* Si<sub>2</sub>Te<sub>14</sub>Pd<sub>7</sub>Au<sub>5</sub> (R-3m): ML-r2SCAN volume 25.2 Å³/atom
* CsSi3BP4 (P21/m), at 300 K: ML-r2SCAN frequency below which heat is carried (90%) 304 cm-1